Properties predicted by machine learning for known or invented materials

Calculations on glassy Ta<sub>2</sub>O<sub>5</sub>–Ga<sub>2</sub>O<sub>3</sub>–HfO<sub>2</sub> (56.1 mol% Ta<sub>2</sub>O<sub>5</sub>, 30.8 mol% Ga<sub>2</sub>O<sub>3</sub>, 13.1 mol% HfO<sub>2</sub>) with ML-r2SCAN+rVV10 (remark: a learned potential made the glass) yield a Young's modulus of 93 GPa.
Calculations on the (11-1) face of Bi5 La6 Te1 (C2/m) with ML-r2SCAN+rVV10 yield a work function of 3.34 eV.